Estimates, from a fitted model

For each compound: ML-estimated enthalpy of formation [eV atom⁻¹]; ML-estimated hardness [GPa]; ML-estimated highest optical phonon frequency [THz]; ML-estimated rigidity modulus [GPa]
NbAl1.82Co0.18 | -0.44 9.2 12.9 90
Pb5 Te12 Y3 | -0.75 1.16 4.30 21
Al2 Ni1 Te4 | -0.50 2.17 10.8 17
Ca2O | -2.14 2.29 10.1 17
Ca2 F2 Te1 | -3.23 2.87 9.49 31
KTb3O6 | -3.29 6.9 19.0 54
Au5 Cs3 O4 [#14] | -0.75 1.50 17.5 9
B2 Fe3 Nb1 O10 | -2.27 9.9 34.7 74
EuSeS3 | -1.12 1.98 12.6 18
AlOF | -3.73 11.7 23.6 110
Ce1 Pt2 [#227] | -1.05 5.2 6.31 62
Ba1 H4 I2 O2 | -1.40 0.90 75.7 9
SiS3 | -0.63 1.47 19.6 9
Pd6 Zn1 | -0.20 1.81 6.68 52
Sb2 Y1 | -0.86 2.86 5.24 31
Ag2 Fe3 K2 Se8 Sn1 | -0.59 1.38 8.19 11
Br0.6K0.4F | -1.60 0.56 13.1 7.3
Cr23 N6 | -0.24 11.0 19.4 110
Cd1 Cl2 I9 Tb3 | -1.58 1.06 6.43 9
Hf6 Si5 | -0.89 12.8 12.9 100
Fe2 S3 | -0.54 3.01 12.3 38
F2 I1 O2 Tl1 | -1.11 1.11 21.5 10
Br2 I1 Rb1 | -1.12 0.405 5.67 4.6
Si3Sb5 | 0.01 3.02 11.2 20